A fitted model's guesses (not simulated directly).

Calculations on O_S in ordered ZnSe₀.₂₅S₀.₇₅ (P4̄3m) (under the most favorable growth conditions for the defect) with ML-r²SCAN with HSE06 band edges (remark: further charges may be stable) yield a formation energy with Fermi level in mid gap of 0.6 eV.

Calculations on PbSnO3/BiYO3 on Ba0.5Pb0.5Hf0.75Sn0.25O3(001) with an ML model of a dielectric-dependent hybrid with spin–orbit coupling (remark: this method failed a lab check) yield a hole barrier from the first layer into the second of -0.5 eV.

With ML-HSE06 with spin–orbit coupling, we obtain for the In₀.₃₇₅Ga₀.₆₂₅As₀.₇₅P₀.₂₅–GaP heterointerface grown on In₀.₃₁₂₅Al₀.₆₈₇₅P(001) (remark: this method failed a lab check) an electron barrier from the first layer into the second of 0.2 eV.

Calculations on MnCoTe₄ in bilayer form with ML-r²SCAN+rVV10 (remark: this method failed a lab check) yield a work of separation of 0.51 J/m².

Calculations on Sr₃AgIn (Fmmm) with ML-DFT (r2SCAN) yield a bulk modulus of 24 GPa.

With ML-DFT (r2SCAN), we obtain for amorphous Hf-Zr-La-O (cation ratio Hf:Zr:La = 48:43:9) (remark: a learned potential made the glass) a static dielectric constant of 22.

With ML-r²SCAN+rVV10, we obtain for Ge4SbAs7 (Pmc21) a mean lattice thermal conductivity with one isotope of each element at 300 K by the Boltzmann equation in r2SCAN of 7 W/(m K).

Calculations on YAlIn₅ (P4/mmm) with ML-DFT (r2SCAN) yield a phonon-limited resistivity at 300 K of 19 μΩ cm.

With ML-DFT (PBEsol), we obtain for InCd₂ (I4/mmm) a bulk modulus of 50 GPa.

Calculations on the (10-1) surface of La5Mg8Si8 (C2/m) with ML-DFT (r2SCAN) yield a surface energy of 1.0 J/m².

Calculations on ScCo₄Be₈ (I4/mmm) with ML-DFT (r2SCAN) yield a bulk modulus of 145 GPa.

With ML-r²SCAN+rVV10, we obtain for amorphous In22Te51S27 (remark: a learned potential made the glass) a formation energy of -0.2 eV/atom.